Estimates, from a fitted model

Students should remember that B0.96Ga0.04N has an ML-estimated Young's modulus of 352 gigapascals.

Students should remember that Ti2V2B3N has an ML-estimated Young's modulus of 517 gigapascals.

Students should remember that Nb5Zn8 has an ML-estimated Young's modulus of 204 gigapascals.

Students should remember that Sc2CoP has an ML-estimated Young's modulus of 177 gigapascals.